Q: What does ML-r²SCAN+rVV10 give for BiPd4Pt4 [I4/mmm]?
A: The total magnetic moment per atom is 0.001 μB per atom.

Q: What does ML-r2SCAN meta-GGA give for LiSi2Mn2Rh4Sn3 [I4/mmm]?
A: The total magnetic moment per atom is 0.001 μB per atom.